A fitted model's guesses for possibly hypothetical materials (not first-principles results).

ML-r²SCAN run on CaBe3Al8O16 [No. 2], at 300 K finished: thermal diffusivity due to phonons = 3.46 mm²/s
ML-r2SCAN+U run on ordered Li2CdMo0.5W1.5O8 [No. 13], at 300 K finished: thermal diffusivity due to phonons = 0.80 mm²/s
ML-r²SCAN run on Hf3GeO8 [No. 26], at 300 K finished: thermal diffusivity due to phonons = 2.02 mm²/s
ML-r²SCAN run on Na2TlSeO4F3 [No. 2], at 300 K finished: thermal diffusivity due to phonons = 0.46 mm²/s
ML-r2SCAN+rVV10 run on K2PrCl5 [No. 62], at 300 K finished: thermal diffusivity due to phonons = 0.51 mm²/s
ML-r²SCAN run on AgGaTeS [No. 9], at 300 K finished: thermal diffusivity due to phonons = 0.62 mm²/s
ML-r²SCAN run on Hf3SnO8 [No. 2], at 300 K finished: thermal diffusivity due to phonons = 2.58 mm²/s
ML-r²SCAN run on LaFeB3O7 [No. 67], at 300 K finished: thermal diffusivity due to phonons = 3.12 mm²/s
ML-r²SCAN run on LuBO2Te [Cmc21], at 300 K finished: thermal diffusivity due to phonons = 2.79 mm²/s
ML-r²SCAN run on ordered Sr0.5Ca0.5VS3 [No. 15], at 300 K finished: thermal diffusivity due to phonons = 0.98 mm²/s
ML-r²SCAN run on SnCo4O5 [No. 156], at 300 K finished: thermal diffusivity due to phonons = 3.24 mm²/s
ML-r2SCAN+rVV10 run on ThS2I2 [C2/m], at 300 K finished: thermal diffusivity due to phonons = 1.46 mm²/s
ML-r²SCAN run on LiYW2O8 [No. 13], at 300 K finished: thermal diffusivity due to phonons = 0.67 mm²/s
ML-r²SCAN run on LiGeVO4 [No. 82], at 300 K finished: thermal diffusivity due to phonons = 6.0 mm²/s
ML-r²SCAN run on Ba3LaMnIrO9 [P63mc], at 300 K finished: thermal diffusivity due to phonons = 0.54 mm²/s
ML-r²SCAN run on Al2Ge2O7 [No. 15], at 300 K finished: thermal diffusivity due to phonons = 4.6 mm²/s